Estimated by a model fitted to DFT

Co2FeAl (110) [Fm-3m]/zinc aluminate (100) [Fd-3m] interface
functional: ML-r2SCAN+rVV10
remark: this method failed a lab check: work of separation
work of separation: 1.75 J m⁻²

Fm-3m Pt(100) on P-3m1 PdTe2(0001)
functional: ML-r2SCAN+rVV10
work of separation: 2.58 J m⁻²

dimolybdenum carbide (101) [Pbcn]/K2PtS2 (011) [Immm] interface
functional: ML-r2SCAN+rVV10
remark: this method failed a lab check: work of separation
work of separation: 1.18 J m⁻²

tantalum disilicide (0001) [P6422]/lithium hydroxide (001) [P4/nmm] interface
functional: ML-r2SCAN+rVV10
remark: this method failed a lab check: work of separation
work of separation: 0.59 J m⁻²

film of cerium (111) on zircon-structured hafnium silicate (101)
functional: ML-r2SCAN+rVV10
remark: this method failed a lab check: a work of adhesion's change between two substrates
work of separation: 2.08 J m⁻²

Fd-3m ZrW2(100) on Fm-3m LaSb(100)
functional: ML-r2SCAN+rVV10
work of separation: 2.37 J m⁻²

pentatungsten trisilicide (100) [I4/mcm]/TiGa3 (101) [I4/mmm] interface
functional: ML-r2SCAN+rVV10
work of separation: 2.86 J m⁻²

TaNi2 (001) [I4/mmm]/nickel (110) [Fm-3m] interface
functional: ML-r2SCAN+rVV10
work of separation: 4.29 J m⁻²